According to an ML model of the study of adsorption in HSE06+D4 (starting from r2SCAN's structures), tetragonal CuSi4Ni7Ge4(102) surface [P-4m2, no. 115] has an adsorption energy of H by HSE06+D4 of -0.6 eV. According to ML-r2SCAN+rVV10, La(001) deposited on FeB-type TiB(210) (remark: this method failed a lab check) has a work of separation of 2.6 J/m². According to an ML model of a dielectric-dependent hybrid + SOC, KTaxSb1−xO3 (x = 0.25)/KTaxSb1−xO3 (x = 0.5), coherently strained to (001)-oriented PrScO3 (remark: this method failed a lab check) has an electron barrier from the first layer into the second of 1.9 eV. At the ML-r2SCAN meta-GGA level, orthorhombic LiAcTh2N4(001) surface [Cmcm, no. 63] shows an ionization energy of 3.0 eV. At the ML-r2SCAN meta-GGA level, SiO2-SrO-MgO-La2O3 glass (molar ratio 50.5:39.2:7.2:3.1) (remark: a learned potential made the glass) shows a formation energy of -3.2 eV/atom. At the ML-r2SCAN meta-GGA level, the interface between Sc3In and ZnO(000-1) shows an interface energy of -6.8 J/m². According to ML-r2SCAN meta-GGA, amorphous B63Al37 oxide (remark: a learned potential made the glass) has a static dielectric constant of 5.0. According to ML-HSE06 + SOC, InxGa1−xAs (x = 0.4375)/ZnxMg1−xSe (x = 0.25), coherently strained to (001)-oriented GaAs (remark: this method failed a lab check) has a hole barrier from the first layer into the second of 1.7 eV.